Throughout this document, values are a machine-learned model's estimates of what the named functional would produce, not calculations or measurements. Some random noise has been added.

Result for Nb(110) bonded to Nb₂O₅(111) with a sheet density of 1.4e15 oxygen atoms per cm² in between (remark: not checked against measurements), surrogate r2SCAN level, relaxed work of separation (impurity left on the energetically preferred surface): 0.87 J m⁻².
With exchange and correlation described by surrogate r2SCAN, the relaxed work of separation (cost per unit area of detaching the film, with the impurity on the more favourable face) for Ag(111) in contact with MoB₂(011̄2) across an interface containing a sheet density of 5.8e14 hydrogen atoms per cm² (remark: not checked against measurements) is 0.9 J m⁻².
Applied to a layer of CuPd(110) on a substrate of YF₃(001) with 9.2e14 atoms/cm² of hydrogen sandwiched between them (remark: this method failed a lab check: a work of adhesion's change between two substrates), surrogate r2SCAN+rVV10 gives the relaxed work of separation (impurity left on the energetically preferred surface) as 0.6 J m⁻².
Going by surrogate r2SCAN, the relaxed adhesion energy (work per area to split the interface, minimized over which surface keeps the impurity) for Ni(111) bonded to Y₂O₃(110) with 3.8 hydrogen atoms per square nanometre in between (remark: not checked against measurements) should be about 1.04 J m⁻².
[surrogate r2SCAN] The relaxed interfacial work of separation for Cu₃Au(111) on Al-ended Ti₂AlN(0001) with 2.0e14 atoms/cm² of boron where the two meet (remark: not checked against measurements) is 2.6 J m⁻².
We consider Ir(111) bonded to baddeleyite-type ZrO₂(001) with boron at 8.7 atoms per nm² in between (remark: this method failed a lab check: a work of adhesion's change between two substrates), for which the surrogate r2SCAN+rVV10 relaxed adhesion energy (work per area to split the interface, minimized over which surface keeps the impurity) is 2.4 J m⁻².
Note that the surrogate r2SCAN+rVV10 relaxed work of adhesion for N-ended Ta₂N(1̄21̄1) coated with Ta(110), with an amount of carbon equivalent to 0.38 ML at the boundary (remark: this method has passed no lab check, and failed one on pairs that react) is 4.44 J m⁻².
The surrogate r2SCAN+rVV10 value of the work of separation (relaxed, with the impurity staying on whichever surface gives the lower energy) for Pt(001) on ZnO(101̄0) with carbon at 0.64 monolayer coverage trapped beneath the film (remark: this method failed a lab check: a work of adhesion's change between two substrates) is 1.61 J m⁻².
